Surrogate-model predictions

Crystal, Functional, Remark, Work of separation [J/m²]
CuAl2(211) (I4/mcm) grown on V2C(010) (Pbcn), ML-estimated r2SCAN+rVV10, -, 3.91
TbMg(110) (Pm-3m) grown on NbN(10-10) (P-6m2), ML-estimated r2SCAN+rVV10, -, 2.94
NbAs(101) (I4_1md) grown on Mo3B2(110) (P4/mbm), ML-estimated r2SCAN+rVV10, -, 4.09
Hf2S(10-10) (P6_3/mmc) grown on PtTe(0001) (R-3m), ML-estimated r2SCAN+rVV10, -, 1.1
I4/mcm W5Si3(100) on Fm-3m NaH(100), ML-estimated r2SCAN+rVV10, this method failed a lab check: work of separation, 1.62
LaNi2(110) (Fd-3m) grown on ZrO2(110) (Fm-3m), ML-estimated r2SCAN+rVV10, this method failed a lab check: work of separation, 2.01
F-43m YNiBi(110) on Pnma Sb2S3(100), ML-estimated r2SCAN+rVV10, -, 1.06
Pm-3n Mo3Ga(111) on P63/mmc Pt2Si3(0001), ML-estimated r2SCAN+rVV10, -, 4.33
P4/mmm TiAl(001) on F-43m AlAs(110), ML-estimated r2SCAN+rVV10, this method failed a lab check: work of separation, 2.85
KF(100) (Fm-3m) grown on Cs2PbCl6(100) (Fm-3m), ML-estimated r2SCAN+rVV10, -, 0.17
CaTe(100) (Fm-3m) grown on Pb3O4(110) (Pbam), ML-estimated r2SCAN+rVV10, -, 0.5
SrZnF4(001) (I4_1/a) grown on RbI(100) (Fm-3m), ML-estimated r2SCAN+rVV10, -, 0.47
Cmcm AgCuS(001) on P63mc ZnS(0001)A [4H polytype], ML-estimated r2SCAN+rVV10, -, 1.82
I4/mmm MoSi2(110) on P42/nmc HfO2(101), ML-estimated r2SCAN+rVV10, this method failed a lab check: work of separation, 1.29
SrAg5(0001) (P6/mmm) grown on BN(111)A (F-43m), ML-estimated r2SCAN+rVV10, this method failed a lab check: work of separation, 1.65
P6/mmm NbB2(10-11) on P42/mnm MoO2(100), ML-estimated r2SCAN+rVV10, -, 1.34
Au(111) on Ti2N(110) (anti-rutile structure), ML-estimated r2SCAN+rVV10, "this method has passed no lab check, and failed one on pairs that react", 3.34
P63/mmc Ti(0001) on P63mc PbI2(0001) [4H polytype], ML-estimated r2SCAN+rVV10, this method failed a lab check: work of separation, 1.51
Fm-3m Pt(100) on P63/mmc RhTe(10-10), ML-estimated r2SCAN+rVV10, -, 2.41
LiBr(110) (Fm-3m) grown on SnSe(010) (Cmcm), ML-estimated r2SCAN+rVV10, -, 0.27
Pd3B(110) (Pnma) grown on TiSi2(111) (Fddd), ML-estimated r2SCAN+rVV10, -, 3.3
Pna21 CdP2(100) on I-42d AgAlTe2(110), ML-estimated r2SCAN+rVV10, -, 0.38
Co2FeSi(110) (Fm-3m) grown on Mo3B2(100) (P4/mbm), ML-estimated r2SCAN+rVV10, -, 4.87
TaN(11-20) (P-62m) grown on AuZn(100) (Pm-3m), ML-estimated r2SCAN+rVV10, -, 2.01